Estimates from a network trained on simulations for materials that may not exist (not first-principles results):

formula & symmetry & method & rigidity modulus [GPa] \\
\hline
LiCa$_2$TcH$_5$ & P4/mmm, #123 & ML-r2SCAN & 34.8 \\
YAg$_2$BiS$_4$ & Cm, #8 & ML-r2SCAN+D4 & 18.1 \\
LiCr$_2$Os$_2$F$_{15}$ & C2/c, #15 & ML-r2SCAN+U & 26.0 \\
Ti$_4$Ir$_3$ & P-1, #2 & ML-r2SCAN & 79 \\
Mg(NO3)2 & Pa-3 & ML-r2SCAN & 16.2 \\
ordered Hf$_{0.375}$Ti$_{1.625}$Mg$_{2.25}$Zn$_{0.75}$ & Pc, #7 & ML-r2SCAN & 38.0 \\
Sr$_7$Zn$_2$In$_4$Sn$_6$Br$_2$ & R-3m, #166 & ML-r2SCAN+rVV10 & 25.4 \\
Ta$_4$Fe$_5$In & P4/mmm, #123 & ML-r2SCAN & 80 \\
CaO(WO$_3$) & I-4, #82 & ML-r2SCAN+rVV10 & 10.2 \\
orthorhombic ScTaSi2Ni6B6 & Pmmn & ML-r2SCAN & 130 \\
LiSrAsO$_4$ & P31c, #159 & ML-r2SCAN & 31.3 \\
TiVZnCd$_2$As$_5$ & P-1, #2 & ML-r2SCAN & 23.6 \\
Sc$_2$N & R-3, #148 & ML-PBEsol & 56 \\
Y$_2$MnB$_{10}$ & Pbam, #55 & ML-r2SCAN & 154 \\
In2Mn3N4 & P-3m1 & ML-r2SCAN & 53 \\
Y3Zn8Ga3 & Immm & ML-r2SCAN & 50 \\